crystal, symmetry, system, functional, ionisation energy [eV]
ordered In0.75Ga0.25S(01-18) surface, "R3m, No. 160", -, ML-r²SCAN+rVV10, 5.73
Y2O3(210) surface, "Pbca, No. 61", -, ML-DFT (PBEsol), 5.66
BiGaTiS5, P-1, (10-1) surface, ML-DFT (r2SCAN), 6.09
Li3Pd2NbO6(100) surface, "C2/m, No. 12", -, ML-DFT (r2SCAN), 4.38